These calculated values have been blurred a little, so none is exact.

The approximate r²SCAN number for the unrelaxed work of separation of crystalline Ag3Pt on an a-ZrO2 substrate, interfacial oxygen 4.5 nm⁻² (remark: a learned potential made the glass) is 2.06 J/m².
Next is interstitial arsenic (As_i) diffusion in monoclinic ZrO2 (P21/c, #14, q = -1), where approximate r²SCAN puts the migration barrier (within the (1 0 0) plane) at 1.41 eV.
If approximate HSE is used for Hf_Si in α-quartz SiO2 (P3221, #154) (remark: at or just beyond a band edge in HSE06), the resulting transition level above valence band (0/-1) is about 7.97 eV.
Estimated transition level below conduction band (0/-2) for the (Va_N + H_i) complex in sinoite (Si2N2O) (remark: v_N–H_i(0) can rearrange into a lower defect; v_N–H_i can rearrange into a lower defect) (approximate HSE): 1.7 eV.
Within approximate r²SCAN, the segregation energy (from the interior of Si) for bismuth occupying germanium or silicon sites at the interface of silicon grown on (001)-oriented Si0.75Ge0.25 (0.83×10¹⁴ atoms/cm²) (remark: the alloy is an ordered stand-in) comes to 0.0 eV.
Within the approximate r2SCAN+rVV10 with HSE06 band edges approximation, the conduction offset (film less substrate) for Pnma TaVO5(100) on P-3m1 BaMg2As2(10-11) takes the value -1.1 eV.
System: interstitial copper (Cu_i) diffusion in garnet Al5Y3O12 (Ia-3d, #230, q = +1); functional: approximate r²SCAN; migration barrier (in all three dimensions): 0.72 eV.
For the migration barrier (within the (0 0 1) plane) for interstitial silicon (Si_i) diffusion in wurtzite BeO (P63mc, #186, q = 0) (remark: The test that the top is a first-order saddle didn't settle), the approximate HSE value is 0.6 eV.
If approximate r²SCAN is used for the Al(K) alloy at 850 K, the resulting segregation energy at the deepest site is -2.82 eV.
